Learned estimates of DFT results for known or invented materials.

ML-BEEF-vdW, on RPBE's structures run on Sc8Sb4S3 (C2/m), (111) surface finished: adsorption energy ΔE_ads of CO calculated with the BEEF-vdW functional = -1.47 eV
ML-r2SCAN meta-GGA run on O in the Al matrix (T = 450 K) finished: free energy of grain boundary segregation = -0.35 eV
ML-r²SCAN+rVV10 with HSE06 band edges run on orthorhombic GeS(100)/α-ThSiO4(110) interface finished: barrier height for holes going from the film to the substrate = 3.77 eV
an ML model of a dielectric-dependent hybrid + spin-orbit coupling run on junction between PbSnO3 and LaGaO3 (substrate: La0.5Y0.5ScO3(001)) (remark: this method failed a lab check) finished: barrier height for electrons going from the first layer to the second layer = 1.83 eV
ML-r²SCAN+U run on B5GdNiO10(011) slab (P2_1/c), from the bulk band edges finished: ionization potential (IP) = 7.37 eV
ML-r2SCAN meta-GGA run on GeO3PrSr3 (P4/n) finished: bare plasma frequency ωpl = 1.93 eV
ML-r2SCAN meta-GGA run on Pt5Sb2 (C2/c), (10-1) surface finished: WF = 4.83 eV
ML-r2SCAN meta-GGA run on As2K3LuO8 (P-3m1) finished: me* = 0.48 m0
ML-DFT (PBEsol) run on sodium molybdenum selenide NaMo6Se8 (R-3) finished: formation energy from the elements = -0.61 eV/atom
ML-r²SCAN+rVV10 run on In13Te87 glass (remark: a learned potential made the glass) finished: Young's modulus = 20.7 GPa
ML-HSE06 + spin-orbit coupling run on In0.125Al0.875P/AlAs on Al0.125Ga0.875P(110) (remark: this method failed a lab check) finished: barrier height for electrons going from the first layer to the second layer = -0.06 eV
ML-r²SCAN+rVV10 run on CuGe3MgN5 (Cc) finished: formation energy from the elements = -0.31 eV/atom
an ML model of the study of adsorption in HSE06+D4 (starting from r²SCAN's structures) run on Sn-Zn compound Sn5Zn6 (P2_1/c), (21-1) facet finished: ΔE_ads(CO) at the HSE06-D4 level = -0.42 eV
ML-r2SCAN meta-GGA run on Y-Pd-Cu compound Y4Pd3Cu (Pmm2), neutral copper vacancy, Cu-rich limit finished: defect formation enthalpy ΔHf = 0.85 eV
ML-r²SCAN+rVV10 with HSE06 band edges run on rhombohedral KYS2(10-14)/cubic Mg2Ge(110) interface finished: barrier height for holes going from the film to the substrate = -2.67 eV
ML-r²SCAN with HSE06 band edges run on diamond(001) with a Lu overlayer (remark: this method failed a lab check) finished: barrier height ΦBn = 4.25 eV
ML-r2SCAN meta-GGA run on yttrium(III) telluride (Y2Te3) (R-3c), (0001) facet finished: ionization potential (IP) = 6.37 eV
ML-HSE06 hybrid DFT run on CdCu2SiGeSe6 (C2), (100) surface, from the bulk band edges finished: ionization potential (IP) = 5.60 eV
ML-r²SCAN+U run on Ba2HHf2MnO9 (P2_1/m) finished: me* = 4.4 m0
ML-r2SCAN meta-GGA run on amorphous Zr66Hf21N13 oxynitride with 11% N (remark: a learned potential made the glass) finished: dielectric constant κ (static) = 23.7
ML-r2SCAN meta-GGA run on La-Sr-Ga-Ag compound LaSr2Ga8Ag3 (C2/m), (112) facet finished: ΔE_ads(HCOO) at the r²SCAN level = -2.74 eV
ML-r²SCAN+rVV10 with HSE06 band edges run on As4O2ScSe6 (P-1), phosphorus at the oxygen position, under the most favorable growth conditions for the defect (remark: further charges may be stable) finished: formation energy with the Fermi level at midgap = 3.09 eV
ML-HSE06 + spin-orbit coupling run on In0.3125Al0.6875As/Zn0.6875Mg0.3125Se on InP(110) (remark: this method failed a lab check) finished: barrier height for electrons going from the first layer to the second layer = -0.26 eV
ML-r²SCAN+rVV10 with HSE06 band edges run on InGa2As3 (Cc), Sn on In's site (remark: further charges may be stable) finished: (0/+) defect level above the top of the valence band = 0.99 eV
ML-r²SCAN+rVV10 run on RbPN2 (Fd-3m), (111) surface finished: ionization potential (IP) = 2.74 eV
ML-r2SCAN meta-GGA run on Y-In-Al compound Y2InAl2 (Cmmm), In_Y–Y_In double antisite, charge: 0 finished: antisite pair formation energy (nearby sites) = 2.27 eV
ML-r2SCAN meta-GGA run on silver gold chromium selenide Ag2AuCrSe4 (Pbam), (110) facet finished: surface formation energy = 0.31 J/m^2
ML-r2SCAN meta-GGA run on cadmium calcium vanadium oxide CdCaV2O7 (Pnma), (001) facet, from the bulk band edges finished: ionization potential (IP) = 7.71 eV
ML-r²SCAN+U run on AlHoInO6Ti (Pc) finished: me* = 2.73 m0
ML-r2SCAN meta-GGA run on O12P4Th (Pbcn) finished: formation energy from the elements = -2.68 eV/atom
ML-r2SCAN meta-GGA run on dicobalt silicide (Co2Si) (Cmcm) finished: modulus of rigidity (G) = 109 GPa
ML-r2SCAN meta-GGA run on GeHf2O6 (P4_12_12) finished: predicted band gap Eg = 4.86 eV